A fitted model's guesses for real and hypothetical materials (not calculations)

Task: estimate the ML-r2SCAN meta-GGA result for orthorhombic Gd2Si2O7 (Pnma, no. 62).
Answer: high-frequency polarizability α∞ 15 Å³ per formula unit

Q: What does ML-r2SCAN meta-GGA give for Sc4Al2O9 (P21/c, no. 14)?
A: The high-frequency polarizability α∞ is 20 Å³ per formula unit.

Task: estimate the ML-r2SCAN and r2SCAN+rVV10 result for CsAgCl2 (I-42m, no. 121).
Answer: high-frequency polarizability α∞ 12 Å³ per formula unit

Task: estimate the ML-r2SCAN meta-GGA result for CaTeO4 (P31, no. 144).
Answer: high-frequency polarizability α∞ 8 Å³ per formula unit

Q: What does ML-r2SCAN meta-GGA give for RbSO3F (P21/c, no. 14)?
A: The high-frequency polarizability α∞ is 6.4 Å³ per formula unit.

Q: What does ML-r2SCAN meta-GGA give for CsHSeO4 (P21/c, no. 14)?
A: The high-frequency polarizability α∞ is 10 Å³ per formula unit.

Q: What does ML-HSE06 hybrid DFT give for Mg2Sn3O8 (C2/m)?
A: The high-frequency polarizability α∞ is 17 Å³ per formula unit.

Task: estimate the ML-HSE06 hybrid DFT result for BaBiO(BO3) (C2/m, no. 12).
Answer: high-frequency polarizability α∞ 12 Å³ per formula unit